These calculated values have been blurred a little, so none is exact

o-HfO2 (Pca21), Al on Hf's site next to interstitial H | approximate HSE06 | ε(+1/0) − E_V 0.44 eV
alpha-Al2O3 (R-3c), F on O's site next to Zr on Al's site | approximate HSE06 (remark: some electrons of F_O–Zr_Al(-3) may be the host's own) | position of the -2/-3 level above the VBM 7.85 eV
4H-SiC, nearest-neighbor pair of Ti in place of one Si atom and substitutional Cl on the C sublattice | approximate HSE06 | energy of the +3/+2 transition above the valence band top 1.58 eV